Machine-learning estimates, not calculations

compound & functional & work of separation [J/m²] \\
\hline
KO (010)/Rb$_2$P$_3$ (001) & ML-r2SCAN+rVV10 & 0.58 \\